crystal  space group  case  theory  remark  result
In0.0625Ga0.9375As0.6875P0.3125/InAs interface (substrate: AlAs0.75Sb0.25(001))  -  -  ML-HSE06 + spin-orbit coupling  this method failed a lab check  valence band discontinuity ΔE_v (positive if higher in the first layer) -0.20 eV
Ag  Fm-3m  dilute Cr solute  ML-DFT (r2SCAN)  -  heat of solution with respect to the pure elemental solute 0.70 eV